Estimated by a model fitted to DFT

| Crystal | Theory | Remark | Result |
|---|---|---|---|
| F-43m TiCoSb(110) on Fm-3m RbI(110) | ML-r²SCAN+rVV10 | - | work of separation per unit area 0.7 J/m^2 |
| V (100)/CdTe (111)B | ML-r²SCAN+rVV10 | this method failed a lab check: work of separation | work of separation per unit area 2.2 J/m^2 |
| Pm-3m TaIr3(100) on P42/mnm TaO2(100) | ML-r²SCAN+rVV10 | - | work of separation per unit area 3.2 J/m^2 |
| Ti3Se4 (11-20)/PdSi (101) | ML-r²SCAN+rVV10 | - | work of separation per unit area 0.9 J/m^2 |
| WC (11-20)/Bi3Se4 (0001) | ML-r²SCAN+rVV10 | - | work of separation per unit area 2 J/m^2 |
| Pm-3m PrMg(111) on Pm-3m YPt3(111) | ML-r²SCAN+rVV10 | - | work of separation per unit area 3.4 J/m^2 |
| monoclinic Ga2O3 (100)/PtAs2 (100) | ML-r²SCAN+rVV10 | - | work of separation per unit area 0.5 J/m^2 |
| Fm-3m Co2MnSi(111) on P-3m1 SiTe2(0001) | ML-r²SCAN+rVV10 | - | work of separation per unit area 2.9 J/m^2 |
| P3221 SiO2(10-10) on R-3m AgScO2(11-20) | ML-r²SCAN+rVV10 | - | work of separation per unit area 2.7 J/m^2 |
| Cmcm CrB(010) on Pm-3m TbZn(110) | ML-r²SCAN+rVV10 | - | work of separation per unit area 3.9 J/m^2 |
| V (110)/NiSi (111) stack | ML-r²SCAN+rVV10 | this method has passed no lab check, and failed one on pairs that react | interface separation energy 4.6 J/m^2 |
| VNi3 (001)/AlP (100) | ML-r²SCAN+rVV10 | this method failed a lab check: work of separation | work of separation per unit area 3.5 J/m^2 |
| Cmcm ZrSi(001) on Cmcm CaTi2O4(001) | ML-r²SCAN+rVV10 | - | work of separation per unit area 1.7 J/m^2 |
| bcc W (110)/CuCrO2 (1-102) | ML-r²SCAN+rVV10 | this method failed a lab check: work of separation | work of separation per unit area 2.3 J/m^2 |
| Sc(0001) on AlN(10−10) (wurtzite structure) | ML-r²SCAN+rVV10 | this method failed its lab check | interface separation energy 2.8 J/m^2 |
| Fd-3m C(100) on C2/c BiVO4(11-1) | ML-r²SCAN+rVV10 | - | work of separation per unit area 1.1 J/m^2 |
| In (101)/SmSI (0001) | ML-r²SCAN+rVV10 | this method failed a lab check: work of separation | work of separation per unit area 0.3 J/m^2 |
| SrBiO3 (010)/BaZrO3 (110) | ML-r²SCAN+rVV10 | - | work of separation per unit area 2.4 J/m^2 |
| TiAl (101)/corundum-structured Ga2O3 (11−20) stack | ML-r²SCAN+rVV10 | this method failed a lab check: a work of adhesion's change between two substrates | interface separation energy 2.6 J/m^2 |
| PdCoO2 (0001)/In4Se3 (010) | ML-r²SCAN+rVV10 | this method failed a lab check: work of separation | work of separation per unit area 1.5 J/m^2 |
| CoSn2 (100)/VB (001) | ML-r²SCAN+rVV10 | - | work of separation per unit area 2.5 J/m^2 |
| V3Sb (111)/Ba2NF (0001) | ML-r²SCAN+rVV10 | this method failed a lab check: work of separation | work of separation per unit area 1.4 J/m^2 |
| Li3Sb (111)/Na2S (111) | ML-r²SCAN+rVV10 | - | work of separation per unit area 0.7 J/m^2 |
| W (110)/V-ended VB2 (0001) stack | ML-r²SCAN+rVV10 | this method has passed no lab check, and failed one on pairs that react | interface separation energy 6.4 J/m^2 |